Estimates for ideal, clean interfaces

{"compound": "V(110) on Ti2N(101) (anti-rutile structure)", "method": "ML-estimated r²SCAN+rVV10", "remark": "this method has passed no lab check, and failed one on pairs that react", "ideal work of separation (W_sep) [J/m²]": 3.98}
{"compound": "film of hexagonal WC (10-10) on CrB-type NiB (110)", "method": "ML-estimated r²SCAN+rVV10", "separation work [J/m²]": 3.96}
{"compound": "P63/mmc Nb2GaC(10-10) on P42/mnm GeO2(100)", "method": "ML-estimated r²SCAN+rVV10", "remark": "this method failed a lab check: work of separation", "separation work [J/m²]": 1.63}
{"compound": "film of cubic TiN (100) on PbFCl-type NdSF (001)", "method": "ML-estimated r²SCAN+rVV10", "remark": "this method failed a lab check: work of separation", "separation work [J/m²]": 0.83}
{"compound": "RuAl (110) on a TiSi2 (111) (C54 type) substrate", "method": "ML-estimated r²SCAN+rVV10", "remark": "this method has passed no lab check, and failed one on pairs that react", "ideal work of separation (W_sep) [J/m²]": 3.63}
{"compound": "film of monoclinic CuAl (001) on cubic LaMg (100)", "method": "ML-estimated r²SCAN+rVV10", "separation work [J/m²]": 2.73}
{"compound": "film of cubic YbHg (100) on hexagonal Hf (10-11)", "method": "ML-estimated r²SCAN+rVV10", "separation work [J/m²]": 2.64}
{"compound": "film of monoclinic NbTe2 (20-1) on tetragonal CoPt (001)", "method": "ML-estimated r²SCAN+rVV10", "separation work [J/m²]": 1.67}
{"compound": "film of cubic Ir (110) on hexagonal Sc5Si3 (0001)", "method": "ML-estimated r²SCAN+rVV10", "separation work [J/m²]": 5.55}
{"compound": "Im-3m Mo(111) on P-3m1 ZrS2(0001)", "method": "ML-estimated r²SCAN+rVV10", "remark": "this method failed a lab check: work of separation", "separation work [J/m²]": 1.99}
{"compound": "F-43m InP(110) on Fm-3m K2SnCl6(100)", "method": "ML-estimated r²SCAN+rVV10", "separation work [J/m²]": 0.27}
{"compound": "Pm-3m YbIn(111) on Pm-3m TbHg(111)", "method": "ML-estimated r²SCAN+rVV10", "separation work [J/m²]": 2.81}
{"compound": "P63/mmc Tc(10-10) on Fm-3m Co2MnSi(111)", "method": "ML-estimated r²SCAN+rVV10", "separation work [J/m²]": 4.75}
{"compound": "film of TaN (11-20) [P-62m] on bcc K (110)", "method": "ML-estimated r²SCAN+rVV10", "separation work [J/m²]": 1.24}
{"compound": "film of trigonal CaCd2Sb2 (10-11) on tetragonal Bi2O2Te (112)", "method": "ML-estimated r²SCAN+rVV10", "separation work [J/m²]": 0.71}
{"compound": "film of tetragonal Ga2AsP (100) [zincblende (110)] on tetragonal Cu2CdGeSe4 (001)", "method": "ML-estimated r²SCAN+rVV10", "separation work [J/m²]": 0.55}
{"compound": "film of orthorhombic Cr3C2 (101) on tetragonal ZnSnP2 (101)", "method": "ML-estimated r²SCAN+rVV10", "remark": "this method failed a lab check: work of separation", "separation work [J/m²]": 2.54}
{"compound": "film of trigonal ZrSe2 (0001) on orthorhombic ScAlO3 (110)", "method": "ML-estimated r²SCAN+rVV10", "separation work [J/m²]": 0.34}
{"compound": "film of cubic YPd3 (111) on TaN (10-11) [P-6m2]", "method": "ML-estimated r²SCAN+rVV10", "separation work [J/m²]": 3.57}
{"compound": "Pm-3m RuAl(110) on Fm-3m CaO(100)", "method": "ML-estimated r²SCAN+rVV10", "remark": "this method failed a lab check: work of separation", "separation work [J/m²]": 1.09}
{"compound": "film of orthorhombic Y4C5 (110) on rhombohedral As (0001)", "method": "ML-estimated r²SCAN+rVV10", "separation work [J/m²]": 1.18}
{"compound": "film of L12 CuAu3 (110) on tetragonal Si3Ge (112) [diamond structure (110)]", "method": "ML-estimated r²SCAN+rVV10", "remark": "this method failed a lab check: work of separation", "separation work [J/m²]": 2.69}
{"compound": "film of hexagonal Tc (0001) on orthorhombic TiGe2 (010)", "method": "ML-estimated r²SCAN+rVV10", "separation work [J/m²]": 3.49}
{"compound": "film of hexagonal Ru7B3 (0001) on fluorite-type PtIn2 (111)", "method": "ML-estimated r²SCAN+rVV10", "separation work [J/m²]": 2.75}
{"compound": "P63/mmc Mg(0001) on I4/mmm OsAl2(001)", "method": "ML-estimated r²SCAN+rVV10", "remark": "this method failed a lab check: work of separation", "separation work [J/m²]": 1.83}
{"compound": "film of hexagonal Pt2B (0001) on orthorhombic YCuS2 (001)", "method": "ML-estimated r²SCAN+rVV10", "remark": "this method failed a lab check: work of separation", "separation work [J/m²]": 1.11}
{"compound": "film of rhombohedral BiI3 (01-12) on rhombohedral NaLuS2 (10-14)", "method": "ML-estimated r²SCAN+rVV10", "separation work [J/m²]": 0.44}
{"compound": "Cmcm CaAg(111) on Pm-3m Pd3Sn(100)", "method": "ML-estimated r²SCAN+rVV10", "separation work [J/m²]": 2.93}
{"compound": "film of orthorhombic CaTi2O4 (001) on hexagonal Zr (10-11)", "method": "ML-estimated r²SCAN+rVV10", "separation work [J/m²]": 2.75}
{"compound": "film of monoclinic Te2O5 (001) on wurtzite-derived Mg2PN3 (100)", "method": "ML-estimated r²SCAN+rVV10", "separation work [J/m²]": 1.13}
{"compound": "film of tetragonal K2UO4 (001) on cubic Si (100)", "method": "ML-estimated r²SCAN+rVV10", "separation work [J/m²]": 0.33}
{"compound": "film of β-Mn-type Mo3Al2C (100) on InSe (0001) [P63/mmc]", "method": "ML-estimated r²SCAN+rVV10", "remark": "this method failed a lab check: work of separation", "separation work [J/m²]": 0.94}